Estimates, from a fitted model

Re: ML-estimated volume per atom of Ca3Zn2As2H4CO14
It's 10.80 Å³. Re: ML-estimated volume per atom of Ga0.32Cu3.68P2I3
It's 25.0 Å³. Re: ML-estimated volume per atom of F12Ga3LiRb2
It's 13.39 Å³. Re: ML-estimated volume per atom of Nb2O8W
It's 13.75 Å³. Re: ML-estimated volume per atom of Ni(FeIn3)4
It's 20.0 Å³. Re: ML-estimated volume per atom of Ge6H4O5Mo2Se4
It's 17.68 Å³. Re: ML-estimated volume per atom of Ca3GaO3P
It's 16.89 Å³. Re: ML-estimated volume per atom of CuH8N4O5
It's 10.22 Å³. Re: ML-estimated volume per atom of N2Na10OS3V2W (P2_1/c, No. 14)
It's 18.99 Å³. Re: ML-estimated volume per atom of RbBN5
It's 16.58 Å³. Re: ML-estimated volume per atom of B5FeH2O10
It's 9.23 Å³.